Crystal & Symmetry & System & Theory & Remark & Result \\
\hline
Mg2Ge3O8 & I4132 & - & ML-HSE06 & - & high-frequency dielectric constant ε$_∞$ 3.15 \\
Cd3BeS4 & P-43m & at 300 K & ML-r2SCAN & - & lattice thermal conductivity without isotope scattering 7.9 W/(m K) \\
C2/c Y2MoO6(010) on Fddd RuGa2(111) & - & - & ML-r²SCAN+rVV10 & this method failed a lab check & ideal work of separation (W$_{sep}$) 1.20 J m⁻² \\
Ru(0001) on top of orthorhombic perovskite-structured YAlO$_3$(001) & - & - & ML-r²SCAN+rVV10 & this method failed a lab check & separation work 1.72 J m⁻² \\